Estimates for ideal, clean interfaces

Formula  Theory  Work of separation per unit area [J/m^2]
trigonal CaCd₂P₂(0001)/orthorhombic SrV₂O₆(100)  estimated r2SCAN+rVV10  0.44
Fd-3m HfMo2(100) on I4/mcm Ta2B(001)  estimated r2SCAN+rVV10  4.83